Machine-learning estimates, not calculations

* MoP(10-10)/cubic CsPbBr3(100) interface: ML-predicted r2SCAN+rVV10 (remark: this method failed a lab check: work of separation) work of separation 0.5 J/m²
* Fm-3m NbC(100) on Pm-3n Mo3Ga(100): ML-predicted r2SCAN+rVV10 work of separation 2.9 J/m²
* BaMoO3(110)/FeAs2(010) interface: ML-predicted r2SCAN+rVV10 (remark: this method failed a lab check: work of separation) work of separation 1 J/m²
* YGe(010)/RbTbSe2(10-11) interface: ML-predicted r2SCAN+rVV10 (remark: this method failed a lab check: work of separation) work of separation 0.7 J/m²